ML estimates (not first-principles results)

When the GaAs₀.₀₆₂₅Sb₀.₉₃₇₅/GaSb heterojunction on a (001) In₀.₂₅Al₀.₇₅Sb substrate is calculated with ML-HSE06 + spin-orbit coupling (remark: this method failed a lab check), the Ec(GaSb) - Ec(GaAs₀.₀₆₂₅Sb₀.₉₃₇₅) is 0.11 eV.

We ran ML-r2SCAN+rVV10 with HSE06 band edges on the B2 NdHg(110)/cubic ZnAl₂O₄(110) interface (remark: this method failed a lab check; 4f levels left out) and found that its n-type barrier height is 1.94 eV.